Estimates for ideal, clean interfaces

Formula  Theory  Remark  Work of separation [J/m²]
cubic TmAu (111) on a MAX-phase Ti2AlN (0001) substrate  surrogate r²SCAN+rVV10  -  3.22
CoAl (110)/Ti-terminated Ti2SC (0001) stack  surrogate r²SCAN+rVV10  this method has passed no lab check, and failed one on pairs that react  4.56